Estimated by a model fitted to DFT

- orthorhombic HfSi₂ (010)/rhombohedral Sr₃P₂O₈ (011̄2) interface: estimated r2SCAN+rVV10 (remark: this method failed a lab check: work of separation) work of separation W_sep 1.1 J/m2
- hexagonal Ru (0001)/cubic Li₂S (111) interface: estimated r2SCAN+rVV10 (remark: this method failed a lab check: work of separation) work of separation W_sep 0.9 J/m2